# Values estimated by a neural network for known or invented materials (not calculations)

formula & symmetry & system & theory & remark & result \\
\hline
Ni5FeGe2 & Pbam & - & ML-r2SCAN meta-GGA & - & ΔHf -0.19 eV/atom \\
KUO2(BrO3)3 & No. 167 & - & ML-HSE06 hybrid DFT & - & ion-clamped dielectric constant 2.77 \\
CuAu(101)/WSi2(110) & - & - & ML-r²SCAN+rVV10 & this method failed a lab check & W_sep 2.81 J/m² \\
SrAl2Sn4 & Cmmm & - & ML-r2SCAN meta-GGA & - & ωp 5.55 eV \\
Al(SH)S & Cmc21 & - & ML-G0W0 with spin-orbit coupling & - & estimated band gap Eg 4.21 eV \\
Ta7Fe8TlC16(100) slab & No. 2 & - & ML-r2SCAN meta-GGA & - & surface energy 1.42 J/m² \\
Ag4YVO6 & No. 5 & - & ML-r2SCAN meta-GGA & - & hole effective mass 1.61 m_e \\
N in Co at 800 K & - & - & ML-r2SCAN meta-GGA & - & intergranular segregation free energy -0.59 eV \\
Ba3SiBr2 & No. 39 & - & ML-r²SCAN+rVV10 & - & electron effective mass m* 0.44 m_e \\
NdAgO2(0001) slab & No. 166 & - & ML-r2SCAN meta-GGA & 4f levels left out & IP 4.56 eV \\
F-terminated diamond(110) covered by ZrIr3 & - & - & ML-r²SCAN with HSE06 band edges & this method failed a lab check & ΦBn 0.80 eV \\
cubic CdTe(110)/trigonal CaZn2P2(0001) heterointerface & - & - & ML-r²SCAN+rVV10 with HSE06 band edges & - & hole barrier from CdTe into CaZn2P2 -0.56 eV \\
La6SbAs2S3 & No. 12 & - & ML-r²SCAN+rVV10 & - & bulk modulus B0 75 GPa \\
La6YNb3AsO18 & No. 62 & - & ML-r2SCAN meta-GGA & - & estimated band gap Eg 0.67 eV \\
amorphous GeSbSe (atomic ratio Ge:Sb:Se = 29:56:15) & - & - & ML-r²SCAN+D3 & a learned potential made the glass & energy of formation per atom -0.01 eV/atom \\
amorphous Si–B–Al–O (16.2 at.% Si, 15.1 at.% B, 5.5 at.% Al and 63.2 at.% O) & - & - & ML-r²SCAN+rVV10 & a learned potential made the glass & modulus of elasticity in tension 49.5 GPa \\
arsenic in molybdenum at 800 K & - & - & ML-r2SCAN meta-GGA & - & intergranular segregation free energy -1.19 eV \\
Li3Ta3OSe2F12 & No. 85 & - & ML-r²SCANh & - & ion-clamped dielectric constant 2.64 \\
Sc5Sn3 & No. 193 & - & ML-r2SCAN meta-GGA & without LO-TO splitting & maximum zone-center phonon frequency (no LO-TO splitting) 276 cm⁻¹ \\
Y6NbGa & No. 38 & - & ML-GGA-PBEsol & - & shear elastic modulus 24.8 GPa \\
Hf(0001)/BaF2(111) & - & - & ML-r²SCAN+rVV10 with HSE06 band edges & - & ΦBn 2.03 eV \\
PbHfxTi1−xO3 (x = 0.25)/SrZrxHf1−xO3 (x = 0.75) interface, strained to BiIn0.75Lu0.25O3 (001) & - & - & an ML model of a dielectric-dependent hybrid + spin-orbit coupling & this method failed a lab check & electron barrier from PbHf0.25Ti0.75O3 into SrZr0.75Hf0.25O3 2.12 eV \\
Sc2GeSe4 & Fd-3m & N on Se's site & an ML model of the study of a defect (r²SCAN+rVV10, against HSE06's band edges) & further charges may be stable & E_f(defect) at EF = (EV + EC)/2 for the most favorable chemical potentials 1.12 eV \\
Na(110)/anatase-type TiO2(101) & - & - & ML-r²SCAN+rVV10 & this method failed a lab check & W_sep 1.12 J/m² \\